Estimates, from a fitted model

# ML-estimated hardness [HV]; ML-estimated formation enthalpy [eV per atom]; ML-estimated fusion temperature [K]; ML-estimated thermal conductivity [W/(cm K)]; ML-estimated incompressibility [GPa]
AlC2 is 978 0.19 1700 0.49 135
DyK9Te6 is 58 -1.26 1200 0.009 17.4
Al7Ni3Tb is 879 -0.55 1600 0.31 113
ORe0.66Sn0.34Ti2 is 855 -1.52 2000 0.041 194
Pb4Ta6Li4O25 is 667 -2.34 1500 0.024 123
KCs4ClO6 is 125 -1.43 830 0.0052 26.3
Mn5Ge6 is 552 -0.13 1200 0.065 101
Hf0.14Ti0.86 is 241 -0.03 1800 0.18 104
Zr6Se is 429 -0.49 1800 0.031 100
VNbTiZrYb is 288 -0.05 1300 0.11 82
CuInAs2Se6 is 158 -0.26 780 0.012 30.8
TiBaAs2O8 is 558 -2.32 1400 0.023 55
N3B20 (space group No. 65) is 3781 -0.34 2200 0.59 212
Ru2Zn2Al (space group No. 65) is 452 -0.33 1500 0.21 169
Fe2YBrO4 is 528 -2.28 1600 0.051 92
Er2O2Te is 537 -3.22 2200 0.041 90